Learned estimates of DFT results for known or invented materials (not calculations)

When ZnAtBr2 in No. 12 is calculated with ML-r2SCAN+rVV10, the estimated band gap is 1.43 eV.
When Dy3Ge3Rh2Au4 in No. 166 is calculated with ML-r²SCAN, the bulk modulus B_0 is 122 GPa.
We ran an ML model of the study of a defect (r2SCAN, against HSE06's band edges) on Ag_i in Na2SiO3 in No. 36 (remark: further charges may be stable) and found that its defect formation energy E_f (E_F at midgap, most favorable chemical potentials) is 2.47 eV.
We ran ML-r2SCAN+rVV10 on amorphous Si74Sn26 oxide (remark: a learned potential made the glass) and found that its mass per unit volume is 3.17 g/cm³.